Machine-learning estimates, not calculations

trigonal CdAs₂O₆(10-10)/cubic BP(100)
functional: ML-predicted r²SCAN+rVV10
interfacial work of separation: 3.2 J/m²

cubic LaPb₃(100)/cubic NdB₆(111)
functional: ML-predicted r²SCAN+rVV10
interfacial work of separation: 1.3 J/m²

TiSi₂(010) (Fddd)/C40 NbGe₂(0001)
functional: ML-predicted r²SCAN+rVV10
interfacial work of separation: 3.7 J/m²

palmierite-type Sr₃V₂O₈(0001)/tetragonal ScPO₄(110)
functional: ML-predicted r²SCAN+rVV10
interfacial work of separation: 1.1 J/m²

hexagonal NbN(10-10)/1:2 ordered perovskite Ba₃MgNb₂O₉(01-11)
functional: ML-predicted r²SCAN+rVV10
remark: this method failed a lab check: work of separation
interfacial work of separation: 1.8 J/m²

cubic BaSnO₃(100)/rock-salt KF(100)
functional: ML-predicted r²SCAN+rVV10
interfacial work of separation: 0.9 J/m²

tetragonal Mo₃B₂(201)/bcc V(100)
functional: ML-predicted r²SCAN+rVV10
interfacial work of separation: 4.7 J/m²

monoclinic TaS₃(10-2)/trigonal NiTe₂(0001)
functional: ML-predicted r²SCAN+rVV10
interfacial work of separation: 0.2 J/m²

Heusler Co₂MnGe(100)/cubic TiN(100)
functional: ML-predicted r²SCAN+rVV10
interfacial work of separation: 3.2 J/m²

rock-salt MgO(100)/tetragonal Cu₂CdSiTe₄(110)
functional: ML-predicted r²SCAN+rVV10
interfacial work of separation: 0.4 J/m²

cubic TiC(100)/C15 YPt₂(100)
functional: ML-predicted r²SCAN+rVV10
interfacial work of separation: 2.3 J/m²

P63/m Nb3Se4(11-20) on Pm-3m LaSn3(111)
functional: ML-predicted r²SCAN+rVV10
interfacial work of separation: 0.9 J/m²

tetragonal Ni₃P(110)/CaCu5-type YCo₅(0001)
functional: ML-predicted r²SCAN+rVV10
interfacial work of separation: 3.5 J/m²

tetragonal V₈N(110)/tetragonal MgH₂(110)
functional: ML-predicted r²SCAN+rVV10
remark: this method failed a lab check: work of separation
interfacial work of separation: 2.6 J/m²

Pb(001) on LaOCl(001) (matlockite structure)
functional: ML-predicted r²SCAN+rVV10
remark: this method failed a lab check: a work of adhesion's change between two substrates
interfacial work of separation: 0.3 J/m²

hexagonal Hf(0001)/trigonal Ge₂As₂Te₅(0001)
functional: ML-predicted r²SCAN+rVV10
remark: this method failed a lab check: work of separation
interfacial work of separation: 2.1 J/m²

I4/mcm Cr5B3(112) on Im-3m Li(110)
functional: ML-predicted r²SCAN+rVV10
interfacial work of separation: 2.7 J/m²

Fm-3m Al(110) on P-62m CaAgP(10-10)
functional: ML-predicted r²SCAN+rVV10
remark: this method failed a lab check: work of separation
interfacial work of separation: 1.7 J/m²

P63/mmc Nb2GaC(0001) on P63mc CdS(0001)B
functional: ML-predicted r²SCAN+rVV10
remark: this method failed a lab check: work of separation
interfacial work of separation: 3.4 J/m²

fcc Cu(110)/cubic CoSi(110)
functional: ML-predicted r²SCAN+rVV10
interfacial work of separation: 3.3 J/m²

Cmce Ga(001) on Pnma IrGe(001)
functional: ML-predicted r²SCAN+rVV10
interfacial work of separation: 2.2 J/m²

LiTaO₃(11−20) (lithium niobate type)/Al(001) interface
functional: ML-predicted r²SCAN+rVV10
remark: this method failed a lab check: a work of adhesion's change between two substrates
interfacial work of separation: 1.2 J/m²

B-terminated VB₂(0001) (aluminium diboride type)/Hf(0001) interface
functional: ML-predicted r²SCAN+rVV10
remark: this method has passed no lab check, and failed one on pairs that react
interfacial work of separation: 7.3 J/m²

hexagonal LaBr₃(10-10)/tetragonal Ga₂Te₅(100)
functional: ML-predicted r²SCAN+rVV10
interfacial work of separation: 0.2 J/m²